Formula; Space group; Case; Theory; Result
TlTaO4; P2/c; -; ML-r²SCAN; directionally averaged lattice thermal conductivity κ_l at 300 K for a monoisotopic composition (Peierls–Boltzmann equation, r2SCAN) 6.9 W/mK
RbHoBeIn2Te3Se3; P-1; -; ML-r²SCAN+rVV10; directionally averaged lattice thermal conductivity κ_l at 300 K for a monoisotopic composition (Peierls–Boltzmann equation, r2SCAN) 0.65 W/mK
Ag₂ZnS₄C₄N₄; C2/c; for T = 300 K; ML-r²SCAN; isotope-pure lattice thermal conductivity (LTC) 0.55 W/mK
PtNiS₂; Pmna; temperature: 300; ML-r²SCAN; directionally averaged lattice thermal conductivity κ_l at 300 K for a monoisotopic composition (Peierls–Boltzmann equation, r2SCAN) 44 W/mK
Mg₃B₆C₈; P2₁/c; -; ML-r²SCAN+rVV10; directionally averaged lattice thermal conductivity κ_l at 300 K for a monoisotopic composition (Peierls–Boltzmann equation, r2SCAN) 26.9 W/mK
PbSrK₂O₄; P2/m; for T = 300 K; ML-r²SCAN; isotope-pure lattice thermal conductivity (LTC) 3.8 W/mK
Ag₂Th₂Li₂Te₃As₆; P3m1; temperature: 300; ML-r²SCAN+rVV10; directionally averaged lattice thermal conductivity κ_l at 300 K for a monoisotopic composition (Peierls–Boltzmann equation, r2SCAN) 1.29 W/mK
CaNd₂SiO₆; R3̄; -; ML-r²SCAN; directionally averaged lattice thermal conductivity κ_l at 300 K for a monoisotopic composition (Peierls–Boltzmann equation, r2SCAN) 2.40 W/mK
ZrP₂Se₇; Fddd; for T = 300 K; ML-r²SCAN; isotope-pure lattice thermal conductivity (LTC) 1.00 W/mK
CuSeO₃; Pnma; for T = 300 K; ML-r²SCAN; isotope-pure lattice thermal conductivity (LTC) 4.6 W/mK
Ba2CaP2; Ibam; at 300 K; ML-r²SCAN+rVV10; isotope-pure lattice thermal conductivity (LTC) 1.43 W/mK
Ga₂AlScS₆; C2; -; ML-r²SCAN+rVV10; directionally averaged lattice thermal conductivity κ_l at 300 K for a monoisotopic composition (Peierls–Boltzmann equation, r2SCAN) 5.7 W/mK